Estimates for ideal, clean interfaces

ML-r2SCAN+rVV10 predicts that P2/c ZnWO4(010) on P41212 SiO2(100) has a work of separation of 1.83 J/m². ML-r2SCAN+rVV10 predicts that Pnma Co2Si(100) on P-6m2 LiPd(0001) has a work of separation of 3.14 J/m². ML-r2SCAN+rVV10 predicts that Fd-3m LaMg2(100) on Pa-3 PdAs2(110) has a work of separation of 2.95 J/m². ML-r2SCAN+rVV10 gives a Be(10-10)/Mg(10-11) junction a work of separation of 2.07 J/m². ML-r2SCAN+rVV10 predicts that a ScNi2(111)/CsICl2(01-12) junction (remark: this method failed a lab check: work of separation) has a work of separation of 2.7 J/m². ML-r2SCAN+rVV10 gives P-3m1 NiTe2(0001) on Fd-3m LiZn(111) a work of separation of 0.94 J/m². ML-r2SCAN+rVV10 gives a TaB(010)/AgAlS2(101) junction (remark: this method failed a lab check: work of separation) a work of separation of 2.62 J/m². ML-r2SCAN+rVV10 predicts that a ScRh3(110)/InTe(110) junction has a work of separation of 2.6 J/m². ML-r2SCAN+rVV10 gives a Ti2O3(0001)/CuInS2(101) junction (remark: this method failed a lab check: work of separation) a work of separation of 1.8 J/m². ML-r2SCAN+rVV10 gives Pm-3n Mo3Ga(110) on F-43m SiGe(110) (remark: this method failed a lab check: work of separation) a work of separation of 3.89 J/m². ML-r2SCAN+rVV10 predicts that a VP(10-10)/LuIr2(111) junction has a work of separation of 3.64 J/m². ML-r2SCAN+rVV10 gives a ScSb(100)/rock-salt NbN(100) junction a work of separation of 1.21 J/m².